Estimates, from a fitted model

For each compound: ML-estimated volume per atom [Å³]; ML-estimated incompressibility [GPa]; ML-estimated Debye θ [kelvins]; ML-estimated thermal conductivity [W/m·K]
Eu2H6C4O4F 10.67, 38, 330, 2.0
NaEu0.96Sr0.04AsS4 24.0, 31, 220, 1.1
ZnCaSi 21.3, 60, 400, 4.1
Sr3Si2B6O16 (P-1, No. 2) 10.51, 100, 590, 2.8
GeCuSe 18.66, 64, 260, 11
ZrRbPO5 14.88, 80, 450, 2.4
Ni2TiP4O14 11.76, 90, 580, 3.5
Ba2C2S3H10O20 11.24, 29, 310, 1.1